Task: estimate the ML-r2SCAN, quasi-harmonic to first order result for Nb$_3$W in Pm$\bar{3}$n.
Answer: mean linear thermal expansion at 300 K by r2SCAN 5.7 10⁻⁶/K

Task: estimate the ML-r2SCAN, quasi-harmonic to first order result for Li$_{12}$RhZn$_6$ in R$\bar{3}$.
Answer: mean linear thermal expansion at 300 K by r2SCAN 28.2 10⁻⁶/K

Q: What does ML-r2SCAN meta-GGA give for ordered Ga$_{0.875}$Sc$_{0.125}$N in Cm?
A: The mean linear thermal expansion at 300 K is 3.7 ppm/K.

Q: What does ML-r2SCAN, quasi-harmonic to first order give for RhRu$_{11}$Si$_{12}$ in P3?
A: The mean linear thermal expansion at 300 K by r2SCAN is 5.9 10⁻⁶/K.

Q: What does ML-r2SCAN, quasi-harmonic to first order give for Nb$_2$ScY in Imma?
A: The mean linear thermal expansion at 300 K by r2SCAN is 8.0 10⁻⁶/K.

Task: estimate the ML-r2SCAN, quasi-harmonic to first order result for Sc$_5$Si$_6$Y$_5$ in Amm2.
Answer: mean linear thermal expansion at 300 K by r2SCAN 9.7 10⁻⁶/K

Task: estimate the ML-r2SCAN, quasi-harmonic to first order result for B$_6$Mn$_{23}$PrSi$_4$Sr$_2$ in Immm.
Answer: mean linear thermal expansion at 300 K by r2SCAN 12.1 10⁻⁶/K

Task: estimate the ML-r2SCAN, quasi-harmonic to first order result for Al$_3$IrNi$_4$Rh$_4$ in R$\bar{3}$m.
Answer: mean linear thermal expansion at 300 K by r2SCAN 9.4 10⁻⁶/K

Task: estimate the ML-r2SCAN, quasi-harmonic to first order result for Co$_3$W in Fm$\bar{3}$m.
Answer: mean linear thermal expansion at 300 K by r2SCAN 8.6 10⁻⁶/K

Task: estimate the ML-r2SCAN, quasi-harmonic to first order result for CdGeN$_2$ in R$\bar{3}$m.
Answer: mean linear thermal expansion at 300 K by r2SCAN 11.9 10⁻⁶/K

Q: What does ML-r2SCAN, quasi-harmonic to first order give for IrCuAu in P4/nmm?
A: The mean linear thermal expansion at 300 K by r2SCAN is 12.7 10⁻⁶/K.

Task: estimate the ML-r2SCAN meta-GGA result for Ga$_4$Ge$_6$Nd$_5$Ni$_5$ in P2$_1$/c.
Answer: mean linear thermal expansion at 300 K 12.6 ppm/K